# ML estimates (not first-principles results)

Calculations on a NiZn/GaN(000-1) stack with ML-DFT (r2SCAN) yield an areal energy density of the interface of 1.52 J m⁻². With an ML model of a dielectric-dependent hybrid + spin-orbit coupling, we obtain for the LaLuO3/BaSn0.25Zr0.75O3 heterojunction, pseudomorphic on Sr0.5Pb0.5Zr0.25Hf0.75O3(001) (remark: this method failed a lab check) a valence-band edge of LaLuO3 above that of BaZr0.75Sn0.25O3 of 0.81 eV.